Estimates, from a fitted model

KLi$_2$P is characterized by a room-temperature ML-estimated forbidden gap of 1.62 eV.

YbSmTe$_3$ is characterized by a room-temperature ML-estimated forbidden gap of 0.76 eV.

Cu4Mg(GeSe3)2 is characterized by a room-temperature ML-estimated forbidden gap of 1.63 eV.

Mg$_2$Ge$_{0.98}$Si$_{0.02}$ is characterized by a room-temperature ML-estimated forbidden gap of 0.77 eV.

Cs$_2$AgBiBr$_{5.5}$I$_{0.5}$ is characterized by a room-temperature ML-estimated forbidden gap of 2.13 eV.

CuIn$_{0.14}$Al$_{0.86}$Te$_2$ is characterized by a room-temperature ML-estimated forbidden gap of 1.90 eV.

In$_6$Si$_2$GeSe$_{17}$Ag$_6$ is characterized by a room-temperature ML-estimated forbidden gap of 1.37 eV.

Ca3La2O6 is characterized by a room-temperature ML-estimated forbidden gap of 5.85 eV.

La2Lu12Mo2O27 is characterized by a room-temperature ML-estimated forbidden gap of 2.01 eV.

Eu$_2$Sn$_2$S$_5$ is characterized by a room-temperature ML-estimated forbidden gap of 0.91 eV.

Fe3.4Mn0.6O7 is characterized by a room-temperature ML-estimated forbidden gap of 1.24 eV.

LaCd$_3$N$_3$ is characterized by a room-temperature ML-estimated forbidden gap of 1.03 eV.